The (101) surface of tetragonal strontium nitride fluoride (I41/amd, #141) was studied in ML-r²SCAN, where its surface energy equals 0.58 J/m2.
Within ML-HSE, the (130) surface of orthorhombic SbLaO4 (Cmmm, #65) (from the bulk band edges) is found to have an ionization energy of 7.11 eV.
Within ML-r²SCAN+rVV10, Th2UO7 (Cm) is found to have a predicted band gap of 2.00 eV.
monoclinic CrYO4F (C2/m, #12) was studied in ML-r²SCAN, where its electronic permittivity equals 3.31.